Approximate values: calculated results with some random noise added.

The approximate DFT (r2SCAN) number for the ideal work of separation with unrelaxed surfaces of the largely disordered LaTa–a-Al2O3 interface, interfacial oxygen 2 nm⁻² (remark: a learned potential made the glass) is about 4.0 J m⁻².
For the crystalline Ir3Sc–a-HfO2 interface, interfacial oxygen 2 nm⁻² (remark: a learned potential made the glass), the ideal work of separation with unrelaxed surfaces at the approximate DFT (r2SCAN) level of theory is 3.6 J m⁻².
[approximate r2SCAN+rVV10] The work of separation without relaxation for the 1L α-In2Se3 (tetrahedral In down)/Pt3Sn(111) interface is about 0.99 J m⁻².
The approximate DFT (r2SCAN) data give the ideal work of separation with unrelaxed surfaces for the crystalline Zr3TaC4–a-ZrO2 interface, interfacial oxygen 7 nm⁻² (remark: a learned potential made the glass) as 2.62 J m⁻².
Density functional theory with approximate DFT (r2SCAN) puts the ideal work of separation with unrelaxed surfaces for the crystalline Hf3TaC4–a-ZrO2 interface (remark: a learned potential made the glass) at about 1.93 J m⁻².
Based on approximate DFT (r2SCAN), the ideal work of separation with unrelaxed surfaces for the crystalline HfZrN2–a-Al2O3 interface, interfacial oxygen 4.5 nm⁻² (remark: a learned potential made the glass) is estimated at 4.12 J m⁻².
The approximate DFT (r2SCAN) functional places the ideal work of separation with unrelaxed surfaces for the crystalline W3Al–a-HfO2 interface (remark: a learned potential made the glass) at about 3.02 J m⁻².
Based on approximate DFT (r2SCAN), the ideal work of separation with unrelaxed surfaces for the crystalline TiC–a-Al2O3 interface, interfacial oxygen 4.5 nm⁻² (remark: a learned potential made the glass) is estimated at 2.7 J m⁻².
The ideal work of separation with unrelaxed surfaces that approximate DFT (r2SCAN) assigns to the crystalline Pt3Nb–a-HfO2 interface (remark: a learned potential made the glass) is about 2.78 J m⁻².
For the ideal work of separation with unrelaxed surfaces of the crystalline HfYN2–a-HfO2 interface, interfacial oxygen 7 nm⁻² (remark: a learned potential made the glass), approximate DFT (r2SCAN) yields about 4.73 J m⁻².
What does approximate DFT (r2SCAN) give for the ideal work of separation with unrelaxed surfaces of the crystalline HfNbN2–a-Al2O3 interface, interfacial oxygen 7 nm⁻² (remark: a learned potential made the glass)? about 4.14 J m⁻².
With approximate DFT (r2SCAN), the ideal work of separation with unrelaxed surfaces for the crystalline Mo3Y–a-ZrO2 interface (remark: a learned potential made the glass) is about 4.2 J m⁻².
If approximate DFT (r2SCAN) is used for the crystalline Mo3Ru–a-HfO2 interface, interfacial oxygen 4.5 nm⁻² (remark: a learned potential made the glass), the resulting ideal work of separation with unrelaxed surfaces is 3.2 J m⁻².
Evaluating the work of separation without relaxation for the 1L antimonene/WSi2(110) interface (remark: the sheet didn't stay whole) with approximate r2SCAN+rVV10 gives 1.94 J m⁻².
With exchange and correlation described by approximate DFT (r2SCAN), the ideal work of separation with unrelaxed surfaces for the crystalline Mo3Cd–a-ZrO2 interface, interfacial oxygen 4.5 nm⁻² (remark: a learned potential made the glass) is about 2.5 J m⁻².
In the case of the crystalline V3HfC4–a-HfSiO4 interface, interfacial oxygen 2 nm⁻² (remark: a learned potential made the glass), the ideal work of separation with unrelaxed surfaces from approximate DFT (r2SCAN) is 1.6 J m⁻².
What does approximate DFT (r2SCAN) give for the ideal work of separation with unrelaxed surfaces of the Co3Fe–a-HfO2 interface (remark: a learned potential made the glass)? 2.16 J m⁻².
In approximate DFT (r2SCAN), the ideal work of separation with unrelaxed surfaces associated with the largely disordered Pb3Ru–a-HfSiO4 interface, interfacial oxygen 2 nm⁻² (remark: a learned potential made the glass) is about 0.7 J m⁻².
